Approximate values from a learned model for materials that may not exist (not first-principles results):

orthorhombic Li<sub>2</sub>H<sub>2</sub>SeS (Aem2)
functional: ML-r²SCAN
ν: 0.309

Sr4MnAs4 (P42/nmc)
functional: ML-r2SCAN+rVV10
ν: 0.277

monoclinic Fe<sub>3</sub>Bi<sub>3</sub>Pt<sub>8</sub> (C2/m)
functional: ML-r²SCAN
ν: 0.383

orthorhombic Ba<sub>2</sub>MgBi<sub>2</sub> (Ibam)
functional: ML-r2SCAN+rVV10
ν: 0.284

rhombohedral NiAu<sub>3</sub>Bi<sub>8</sub> (R-3)
functional: ML-r²SCAN
ν: 0.385

HfCo2Al4 (I4/mmm)
functional: ML-r²SCAN
ν: 0.212

Mg7Pd2In2 (Immm)
functional: ML-r²SCAN
ν: 0.298

monoclinic Ba<sub>8</sub>PdGa<sub>2</sub> (C2/m)
functional: ML-r²SCAN
ν: 0.291

hexagonal Sr<sub>4</sub>OCl<sub>6</sub> (P6<sub>3</sub>mc)
functional: ML-r2SCAN+rVV10
ν: 0.316

orthorhombic Sc<sub>4</sub>PS<sub>3</sub> (Cmmm)
functional: ML-r²SCAN
ν: 0.234

rhombohedral Mg<sub>3</sub>PdRu<sub>4</sub>Pb<sub>6</sub>O<sub>22</sub> (R3m)
functional: ML-r²SCAN
ν: 0.279

monoclinic ZnSrCoF<sub>6</sub> (Cc)
functional: ML-r2SCAN+U
ν: 0.340

orthorhombic SrLaRhPt (Amm2)
functional: ML-r²SCAN
ν: 0.335

K2ZnFeF7 (Imma)
functional: ML-r2SCAN+U
ν: 0.280

tetragonal SnNi<sub>2</sub>Ga<sub>2</sub> (P4/nmm)
functional: ML-r²SCAN
ν: 0.338

monoclinic LiBe<sub>2</sub>Co<sub>5</sub>C<sub>4</sub> (C2/m)
functional: ML-r²SCAN
ν: 0.294

hexagonal Y<sub>3</sub>Rh<sub>2</sub>PtSn<sub>3</sub> (P-62m)
functional: ML-r²SCAN
ν: 0.319

triclinic ordered Mg<sub>2</sub>In<sub>0.875</sub>Ga<sub>0.125</sub>AgS<sub>4</sub> (P1)
functional: ML-r²SCAN
ν: 0.358

cubic PbLa<sub>3</sub>I<sub>3</sub> (I4<sub>1</sub>32)
functional: ML-r2SCAN+rVV10
ν: 0.271

CeGeO4 (I41/amd)
functional: ML-r2SCAN+U
ν: 0.347

triclinic ScCr<sub>2</sub>Ti<sub>3</sub>(PO<sub>4</sub>)<sub>6</sub> (P1)
functional: ML-r2SCAN+U
ν: 0.325

Sc3Pd4Si4 (Immm)
functional: ML-r²SCAN
ν: 0.269

hexagonal CeAgSn (P6<sub>3</sub>mc)
functional: ML-r²SCAN
ν: 0.248

monoclinic Hf<sub>5</sub>Fe<sub>4</sub> (C2/m)
functional: ML-r²SCAN
ν: 0.366

triclinic Sr<sub>4</sub>In<sub>3</sub>Ga<sub>2</sub> (P-1)
functional: ML-r²SCAN
ν: 0.234

Mg2Be4Zn3Te9 (P-1)
functional: ML-r2SCAN+rVV10
ν: 0.281

tetragonal Ta<sub>2</sub>Ru<sub>3</sub>Cd<sub>2</sub> (I4/mmm)
functional: ML-r²SCAN
ν: 0.297

Y3AlN (Pm-3m)
functional: ML-r²SCAN
ν: 0.192

CaSc3Pt4O12 (Im-3)
functional: ML-r2SCAN+U
ν: 0.368

V6RhNi (Pm-3)
functional: ML-r²SCAN
ν: 0.293

SnTi5N6 (C2/m)
functional: ML-r²SCAN
ν: 0.272

tetragonal Ba<sub>2</sub>IrGaN (P4/mmm)
functional: ML-r2SCAN+rVV10
ν: 0.298